Surrogate-model predictions

Calculations on a single Zr atom replacing Ga adjacent to B occupying one Ga site in monoclinic Ga2O3 with ML-predicted HSE06 (remark: shallow levels aren't counted) yield a +2/+1 thermodynamic level (from VBM) of 0.29 eV.
Calculations on the 1NN complex of N at an interstitial site with N occupying one O site in monoclinic HfO2 with ML-predicted HSE06 (remark: shallow levels aren't counted) yield a +1/0 thermodynamic level (from VBM) of 2.42 eV.
Calculations on Cd on C's site next to Zn on Si's site in 4H-SiC [P63mc] with ML-HSE06 (remark: shallow levels aren't counted) yield a 0/-1 charge-state transition energy above the VBM of 1.42 eV.
With ML-estimated HSE06, we obtain for a complex of Ag substituting for Si and interstitial Cu in diamond cubic Si [Fd-3m] (remark: shallow levels aren't counted) a transition level above valence band (+1/0) of 0.41 eV.
Calculations on one P atom in place of a host O atom adjacent to Zr on the Al sublattice in alpha-Al2O3 [R-3c] with ML-predicted HSE06 (remark: shallow levels aren't counted) yield an energy of the 0/-1 transition above the valence band top of 6.72 eV.
Calculations on Ge on C's site next to interstitial Be in cubic diamond (C) with estimated HSE06 (remark: shallow levels aren't counted) yield a +1/0 level, VBM-referenced of 3.26 eV.
With ML-predicted HSE06, we obtain for C on As's site next to Ga on As's site in zinc-blende GaAs (remark: shallow levels aren't counted) a E(0/-1) − E_VBM of 0.44 eV.
With ML-estimated HSE06, we obtain for a nearest-neighbor pair of a Mn interstitial and substitutional Zn on the Zr sublattice in monoclinic ZrO2 [P21/c] (remark: shallow levels aren't counted) a transition level above valence band (0/-1) of 3.24 eV.
Calculations on a single As vacancy and a single Mn interstitial side by side in CuAu-type InGaAs2 (an ordered alloy) with surrogate HSE06 (remark: shallow levels aren't counted) yield a ε(+2/+1) above the valence band maximum of 0.22 eV.
Calculations on the first-neighbour pair formed by a vacancy left by a missing In atom and the In monovacancy in bixbyite In2O3 [Ia-3] with estimated HSE06 (remark: shallow levels aren't counted) yield a +2/+1 thermodynamic level (from VBM) of 0.59 eV.
Calculations on I in place of one O atom next to a Cu atom at an interstitial site in bixbyite Y2O3 with ML-predicted HSE06 (remark: shallow levels aren't counted) yield a transition level above valence band (+3/+2) of 1.74 eV.
Calculations on a single B atom replacing W in the first coordination shell of one Be atom in place of a host W atom in 2H-WSe2 [P63/mmc] with ML-HSE06 (remark: shallow levels aren't counted) yield a thermodynamic -1/-2 level above the valence band of 0.72 eV.
Calculations on a complex of F at an O site and a Mn_i interstitial in Hf0.5Zr0.5O2 in hafnia's polar orthorhombic form, with Hf and Zr in alternate (001) planes with ML-estimated HSE06 (remark: shallow levels aren't counted) yield a E(+2/+1) − E_VBM of 3.38 eV.
Calculations on the first-neighbour pair formed by the N interstitial and the Cu interstitial in α-quartz SiO2 with ML-predicted HSE06 (remark: shallow levels aren't counted) yield a 0/-2 charge-state transition energy above the VBM of 6.96 eV.
With surrogate HSE06, we obtain for substitutional Sb on the Zn site immediately neighbouring a vacant Zn site in zinc-blende ZnSe (remark: shallow levels aren't counted) a ε(+1/-1) referenced to the valence band edge of 0.38 eV.
With ML-HSE06, we obtain for substitutional P on the Ge site with In at a site normally held by Ge as its nearest neighbour in α-quartz GeO2 [P3121] (remark: shallow levels aren't counted) a (+1/0) level measured from the valence band maximum of 0.68 eV.
Calculations on a C atom at an interstitial site next to a Fe_i interstitial in diamond-cubic Ge with ML-HSE06 (remark: shallow levels aren't counted) yield a thermodynamic charge transition level (0/-1) from the valence band of 0.7 eV.
With ML-predicted HSE06, we obtain for a nearest-neighbor pair of a Cu_i interstitial and an Al atom occupying a Ga site in wurtzite GaN (remark: shallow levels aren't counted) a E(+1/-1) − E_VBM of 3.13 eV.
With ML-estimated HSE06, we obtain for Zr on the Be site beside In at a Be site in wurtzite BeO (remark: shallow levels aren't counted) a ε(+3/+2) above the valence band maximum of 5.01 eV.
With surrogate HSE06, we obtain for a single Ni interstitial adjacent to an interstitial Li atom in hexagonal La2O3 (remark: shallow levels aren't counted) a -1/-2 level relative to the VBM of 5.2 eV.
With ML-estimated HSE06, we obtain for a B_In substitution next to a chlorine atom occupying a phosphorus site in zinc-blende InP (remark: shallow levels aren't counted) a E(+2/0) − E_VBM of 1.05 eV.
Calculations on fluorine at an oxygen site paired with a Mo_Sn substitution in rutile SnO2 [P42/mnm] with ML-predicted HSE06 (remark: shallow levels aren't counted) yield a +2/+1 ionization level above the VBM of 2.13 eV.
With ML-estimated HSE06, we obtain for an interstitial Cu atom adjacent to an extra Na atom between lattice sites in orthorhombic Si2N2O (remark: shallow levels aren't counted) a transition level above valence band (0/-2) of 6.15 eV.
With ML-HSE06, we obtain for Ga on the Ti sublattice directly beside one N atom in an interstitial position in rutile (TiO2) (remark: shallow levels aren't counted) a E(+4/+3) − E_VBM of 0.23 eV.